ML-DFT-r2SCAN predicts that hexagonal Ca5(O2)(PO4)3 in No. 176 (temp. 300 K) has a four phonon percent of heat carrying phonons scattering of 21.4.
ML-DFT-r2SCAN predicts that monoclinic Ca2Sn3O8 in No. 12 (temp. 300 K) has a four phonon percent of heat carrying phonons scattering of 3.16.
ML-DFT-r2SCAN predicts that CaSO4 in C2/c (at 300 K) has a four phonon percent of heat carrying phonons scattering of 15.4.
ML-DFT-r2SCAN gives orthorhombic CsAlH4 (temp. 300 K) a four phonon percent of heat carrying phonons scattering of 23.7.
ML-DFT-r2SCAN predicts that rhombohedral GeC in No. 160 (temp. 300 K) has a four phonon percent of heat carrying phonons scattering of 2.66.
ML-r²SCAN+U predicts that CrSiNbO6 in P42nm (at 300 K) has a four phonon percent of heat carrying phonons scattering of 3.83.
ML-DFT-r2SCAN gives monoclinic LaY3O6 in No. 5 (temp. 300 K) a four phonon percent of heat carrying phonons scattering of 2.31.
ML-DFT-r2SCAN gives GaPSeS3 in P31m (at 300 K) a four phonon percent of heat carrying phonons scattering of 11.6.